Estimated by a model fitted to DFT

estimated HSE06 hybrid DFT run on monoclinic gallium oxide, C at the Ga position complexed with C at an interstitial site (C_Ga–Cᵢ) finished: pair binding energy (Fermi level at the host's own trapped hole's level, positive if bound) = 1.31 eV
surrogate HSE06 hybrid DFT run on 4H-silicon carbide, In at the Si position complexed with Zn at the Si position (In_Si–Zn_Si) finished: pair binding energy (In_Si⁻ + Zn_Si⁰ ⇌ (In_Si–Zn_Si)⁻, positive if bound) = 0.23 eV